Estimates, from a fitted model

Columns: ML-estimated bulk modulus K [GPa]; ML-estimated atomic volume Ω [Å³/atom]; ML-estimated total thermal conductivity [W/(m K)]; ML-estimated isotropic shear modulus [GPa]; ML-estimated Debye temperature [K]
bismuth monosulfide (BiS) = 40 26.7 0.94 18 170
SrTi(SiO<sub>3</sub>)<sub>3</sub> = 120 12.69 2.73 61 600
Nd2O2(ZrN2) = 150 14.76 2.99 80 440
Ca2Y0.9Tb0.1TaO6 = 150 13.12 2.54 80 490
K<sub>4</sub>PbBr<sub>6</sub> = 13 35.0 0.50 7.0 140
monoclinic SbTeBr (space group C2/m) = 23 31.8 1.06 11 150
Pt2N3 = 190 11.73 45.4 80 340
Mg3As0.1194Sb1.3731Bi0.4975Te0.01 (space group P-3m1) = 42 26.3 1.19 15 210
SrEuFe<sub>4</sub>As<sub>4</sub> = 59 18.89 2.18 39 260
Li<sub>9</sub>Mg<sub>4</sub>Ga<sub>4</sub>Pt<sub>2</sub> = 48 16.07 34.3 26 310
ZnIn<sub>2</sub>C<sub>4</sub>N<sub>4</sub> = 25 19.60 3.25 10 200
LiO12V3Zn4 = 100 11.61 2.33 43 460
cubic Ag<sub>0.0215</sub>Mg<sub>0.1935</sub>Fe<sub>0.762</sub>O (space group Fm-3m) = 160 10.07 5.3 61 510
V3Ir5 = 280 13.86 20.8 150 380
Ni2O (space group I4/mcm) = 180 9.92 22.2 57 390
Ce<sub>2</sub>HoAsP<sub>2</sub> = 80 25.4 1.77 47 290